Estimates, from a fitted model

Columns: ML-estimated volume per atom [Å³]; ML-estimated bulk modulus [GPa]; ML-estimated room-temperature thermal conductivity [W/(m K)]
H6C6S3Cl2 13.93, 9.8, 2.32
ZnHg2SeO6 (P-1) 14.69, 55, 1.55
ytterbium cobalt germanide YbCo4Ge2 13.72, 151, 8.5
Na2CoSbO4F 12.09, 91, 2.47
Mo2SeN2 13.09, 168, 16.8
Mn-Ni-Sn compound Mn6Ni16Sn7 13.80, 133, 20.1
As3P2O12 (R-3c) 11.46, 103, 9.0
sodium praseodymium osmium oxide Na3Pr14Os6O36 13.29, 135, 1.89